Calculated results with some random noise added

According to approximate DFT-HSE06, Cl on the O site complexed with N on the O site in beta-Ga2O3 has a binding energy (positive if they attract) (between neutral defects) of 2.85 eV. According to approximate DFT-HSE06, Mo on the In site complexed with Sn on the In site in cubic In2O3 has a transition level above valence band (+4/+3) of 1.46 eV. According to approximate DFT-HSE06, Cl on the O site complexed with Ga on the Zr site in baddeleyite (O2Zr) has a binding energy (positive if they attract) (between neutral defects) of 5.36 eV. At the approximate DFT-HSE06 level, N on O's site in MgO (Fm-3m) shows a transition level below conduction band (+1/0) of 5.54 eV. At the approximate DFT-HSE06 level, C on the O site complexed with the Cu interstitial in m-HfO2 (remark: C_O–Cu_i(+7) may not be converged; the host may rearrange around C_O(+6); C_O(+6) may not be converged; a level of C_O–Cu_i may be missing) shows a binding energy (positive if they attract) (C_O(+6) + Cu_i(+1) → C_O–Cu_i(+7)) of -0.51 eV. At the approximate DFT-r2SCAN level, Ru diffusing interstitially in hexagonal BN (P63/mmc, no. 194) (q=+1, unpaired electrons: 1) (remark: If the spin changes on the way, to 3 unpaired electrons, the barrier in r2SCAN could be as low as 1.15 eV; If the spin changes on the way, to 3 unpaired electrons, the barrier in HSE06 could be as low as 1.23 eV) shows a migration barrier (within the (0 0 1) plane) of 1.44 eV. At the approximate DFT-HSE06 level, Cu on the Ga site complexed with a vacancy on the As sublattice in cubic AsGa (remark: v_As can rearrange into a lower defect) shows a binding energy (positive if they attract) (Cu_Ga(-2) + v_As(+1) → Cu_Ga–v_As(-1)) of 1.3 eV. According to approximate DFT-HSE06, Al on Hf's site next to La on Zr's site in HfZrO4 (Pc) (an ordered alloy) (remark: Al_Hf–La_Zr(0) can rearrange into a lower defect; the host may rearrange around Al_Hf–La_Zr(0); Al_Hf–La_Zr can rearrange into a lower defect) has a transition level below conduction band (0/-2) of 4.02 eV. At the approximate DFT-HSE06 level, Al on the Ge site complexed with Si on the Ge site in hexagonal GeO2 shows a binding energy (positive if they attract) (between neutral defects) of 0.24 eV. According to approximate DFT-HSE06, Li migration by the interstitial mechanism in YOF (R-3m) (rhombohedral, charge +1) (remark: The lowest form's or the saddle's largest moves, in the smaller cell and then in HSE06, add up to over 0.8 Å, so HSE06's value is less sure) has a migration barrier (within the (0 0 1) plane) of 1.64 eV. According to approximate DFT-r2SCAN, Sb diffusing interstitially in β-N4Si3 (P63/m, no. 176) (q=+1) has a migration barrier (along [0 0 1]) of 0 eV. According to approximate DFT-HSE06, Ti on the W site in 2H-S2W (P63/mmc, no. 194) has a transition level above valence band (0/-1) of 0.36 eV. According to approximate DFT-HSE06, Re on the W site complexed with a vacancy on the W sublattice in 2H-Se2W (P63/mmc, no. 194) has a transition level above valence band (-1/-2) of 1.03 eV. According to approximate DFT-r2SCAN, Ni diffusing interstitially in θ-Al2O3 (C2/m, no. 12) (q=0) has a migration barrier (along [0 1 0]) of 0.21 eV. At the approximate DFT-HSE06 level, a substitutional Al impurity complexed with a substitutional N impurity in C (Fd-3m, no. 227) shows a binding energy (positive if they attract) (Al_C(-1) + N_C(+1) → Al_C–N_C(0)) of 3.11 eV. At the approximate DFT-HSE06 level, a substitutional As impurity complexed with a single vacancy in c-Si shows a binding energy (positive if they attract) (Fermi level at the valence band's top) of 0.71 eV. At the approximate DFT-HSE06 level, C on O's site next to interstitial Na in alpha-quartz SiO2 (P3221) (remark: C_O–Na_i(+1) is lower with its parts further apart) shows a transition level above valence band (+1/0) of 3.95 eV. According to approximate DFT-HSE06, Sn on the In site complexed with a vacancy on the In sublattice in CuAu-I ordered In0.5Ga0.5As (P-4m2, no. 115) (an ordered alloy) (remark: Sn_In–v_In can rearrange into a lower defect; v_In can rearrange into a lower defect) has a binding energy (positive if they attract) (Sn_In(+1) + v_In(-2) + e⁻ → Sn_In–v_In(-2)) of 0.43 eV. At the approximate DFT-r2SCAN level, S migration by the vacancy mechanism in Y3Al5O12 (Ia-3d) (garnet, on O's site, paired with a vacancy of O, charge 0) (remark: At the highest saddle the closed shell isn't the lowest electronic state) shows a migration barrier (along [1 -1 -1]) of 3.67 eV. At the approximate DFT-HSE06 level, O on the C site complexed with the F interstitial in 4H-CSi shows a transition level above valence band (+1/0) of 3.16 eV. At the approximate DFT-HSE06 level, N on the O site in hexagonal La2O3 (P-3m1, no. 164) shows a transition level above valence band (0/-1) of 2.53 eV. According to approximate DFT-HSE06, F on the O site complexed with F on the O site in anatase O2Ti has a binding energy (positive if they attract) (F_O(+1) + F_O(+1) → F_O–F_O(+2)) of -0.29 eV. At the approximate DFT-r2SCAN level, Si diffusing interstitially in tetragonal OSn (P4/nmm, no. 129) (q=0) (remark: In r2SCAN a form with the displaced host atom further from the guest, or the host further rearranged, lies up to 0.2 eV below the lowest compact form; In r2SCAN, at the lowest form, the triplet lies only +0.07 eV from the closed shell before it relaxes, and no path was calculated in it) shows a migration barrier (within the (0 0 1) plane) of 2.3 eV. According to approximate DFT-HSE06, the H interstitial complexed with the H interstitial in O4SiZr (I41/amd, no. 141) has a binding energy (positive if they attract) (H_i(+1) + H_i(+1) → H_i–H_i(+2)) of -0.29 eV.